formula & symmetry & case & functional & remark & result \\
\hline
CaZnSe$_{2}$ & P$\bar{4}$m2, tetragonal & - & ML-r2SCAN+rVV10 & without LO-TO splitting & top zone-centre optical mode 252 cm-1 \\
In$_{2}$SbO$_{2}$ & I4/m, tetragonal & pair of Sb_In and In_Sb antisite defects, charge: 0 & ML-DFT-r2SCAN & - & energy required to interchange two atoms on nearby lattice sites 1.64 eV \\